Y8Ru2Au [C2/m]; ML-DFT (r2SCAN); predicted energy band gap: 0.00 eV